Crystal, Symmetry, System, Functional, Remark, Trap level E_t − E_v (+1/0) [eV]
rocksalt potassium hydride, -, Ba_K, ML-hybrid DFT (HSE06), further charges may be stable, 4.19
rhombohedral TaKO2, "R3m, rhombohedral", Cl_O, ML-r²SCAN with HSE06 band edges, further charges may be stable, 1.44
SnO2, Pbca, Sn vacancy, ML-r²SCAN with HSE06 band edges, further charges may be stable, 1.60
tetragonal PtS (platinum monosulfide), "P4_2/mmc, tetragonal", C_S, ML-r²SCAN with HSE06 band edges, further charges may be stable, 0.39
orthorhombic V2TaMnO8, "Cmmm, orthorhombic", Sb_Mn, ML-hybrid DFT (HSE06), further charges may be stable, 1.64
tetragonal BeAg2SiSe4, "I-4, tetragonal", Zn_Be, ML-r²SCAN with HSE06 band edges, further charges may be stable, 0.01
Pr2(HPO3)3·H2O, P21/c, S on O's site, ML-hybrid DFT (HSE06), further charges may be stable; 4f levels left out, 1.46
hexagonal SrBaSi3O9, "P-6c2, hexagonal", Sr_Si, ML-r²SCAN with HSE06 band edges, further charges may be stable, 1.14
orthorhombic Cr2LaS4, "Pnma, orthorhombic", Cr_i, ML-hybrid DFT (HSE06), further charges may be stable, 0.92
tetragonal AlMg2Li5P4, "I-42m, tetragonal", O_P, ML-DD-RSH-CAM, further charges may be stable, 2.11
Sr2TiO4, Pbam, La on Sr's site, ML-hybrid DFT (HSE06), further charges may be stable, 3.69
orthorhombic VBiCa2O6, "Cmc2_1, orthorhombic", Mo_V, ML-hybrid DFT (HSE06), further charges may be stable, 2.87